- KClO4 (I41/a), (001) surface: ML-r2SCAN ionization potential (IP) 7.80 eV